A fitted model's guesses (not first-principles results).

Al8SnO14 (P21); ML-DFT-HSE06; estimated electronic band gap: 5.29 eV
TiW2O6 (Pnnm); ML-DFT-r2SCAN; modulus of rigidity: 104 GPa
AgBePO4 (P21/c); ML-DFT-r2SCAN; average electron effective mass: 0.57 m0
Zn2InAlS5 (P31m), antisite Al on the Zn sublattice (Al_Zn), under the most favorable growth conditions for the defect; ML-r²SCAN+rVV10 with HSE06 band edges (remark: further charges may be stable); formation energy with the Fermi level at midgap: -0.35 eV
SBr3Cl (Pmn21); ML-DFT-HSE06; estimated electronic band gap: 2.84 eV
Ni3ZrO5 (Cm); ML-r²SCAN+U and HSE06; static dielectric constant: 14.7
ordered Hf0.6Zr0.4C(001) (C2/m); ML-DFT-r2SCAN; E_surf: 2.82 J m-2
Bi2Te2Se (R3m); ML-DFT-HSE06; high-frequency dielectric constant: 20.7
TiTe4 (P4/mcc); ML-DFT-r2SCAN; room-temperature resistivity: 92 μΩ-cm
CsBa2Ir2F11 (I4/mmm); ML-r²SCAN+U (remark: without LO-TO splitting); highest optical phonon frequency at Γ: 583 1/cm
amorphous Ta20Sb8Se72; ML-r²SCAN with HSE06's shift (remark: a learned potential made the glass; this method failed a lab check); estimated Tauc gap: 1.60 eV
Mg3Zn11 (Immm); ML-DFT-PBEsol; room-temperature resistivity: 11.1 μΩ-cm
Ca7Pd2Pt2Au (Cmm2); ML-r²SCAN, from the Fermi surface; directionally averaged Drude plasma energy: 2.81 eV
SrZr0.25Sn0.75O3/Ba0.5Pb0.5Sn0.25Ti0.75O3 heterojunction on Ca0.5Pb0.5Zr0.5Ge0.5O3(001); an ML model of a dielectric-dependent hybrid + spin-orbit coupling (remark: this method failed a lab check); valence band offset of SrZr0.25Sn0.75O3 with respect to Ba0.5Pb0.5Sn0.25Ti0.75O3: -1.33 eV
C7H10S2 (Fdd2), Br substitutional on S (Br_S); ML-r²SCAN with HSE06 band edges (remark: further charges may be stable); (1+/0) donor level above the valence band: 1.59 eV
AgBe2GaS4 (I-42m); ML-HSE06+D3; E_f: -0.86 eV per atom
NbRhP (Pnma); ML-DFT-r2SCAN; room-temperature resistivity: 113 μΩ-cm
Mg2Ga4Se8S(001) (Pnma); ML-r²SCAN+rVV10; E_surf: 0.28 J m-2
Tl2Sr3Cl8 (R-3m); ML-DFT-r2SCAN; estimated electronic band gap: 4.93 eV
ErPt3/AlGaAs2(001) interface; ML-DFT-r2SCAN; γ_int: 0.37 J m-2
Ti2YbVSb2 (P-4m2); ML-DFT-r2SCAN; K_0: 88 GPa
ordered Ga0.875Al0.125As (F-43m), Se substitutional on As (Se_As); ML-r²SCAN with HSE06 band edges (remark: further charges may be stable); (1+/0) donor level above the valence band: 1.46 eV
ordered Mg0.75Cd0.25 (P63cm); ML-DFT-r2SCAN; room-temperature resistivity: 10.2 μΩ-cm
LiBeGa2PSe3 (Pca21); ML-r²SCAN, averaged at 300 K, over all directions; mean hole effective mass m_h*: 0.67 m0